Estimates, from a fitted model

Columns: ML-estimated elastic constant C33 [gigapascals]; ML-estimated enthalpy of formation [eV/atom]
Zn₂In: 90 -0.01
AlSe: 32 -0.98
Y0.92La0.08: 69 -0.07
Al₀.₇₆Sc₀.₂₄N: 270 -1.71
I4/mmm ErGa2Ni2C: 210 -0.51
W0.96Ge0.04Se2: 56 -0.61
K₃CsCr₂O₈: 49 -2.10
rubidium calcium trichloride: 51 -2.62
TlPd3Br3F4: 36 -1.09
KAl(CN)₄: 23 -0.15
CoBrO₃: 65 -0.57
Dy₄Be₆Ge₇O₂₆: 270 -2.78
Al₀.₀₅Cr₀.₉₅F₃: 120 -3.02
Sr₅Yb₈Zn₄Te₂₁: 68 -1.39
Fe(ClO₄)₂: 46 -0.40
Sr(HO)2: 36 -2.01